Crystal, Symmetry, Method, Largest atomic magnetic moment [μB]
La3Mg2V2Cu3C4, Pm, ML-DFT-r2SCAN, 0.259
Mn3FeNiCo5, P212121, ML-DFT-r2SCAN, 3.44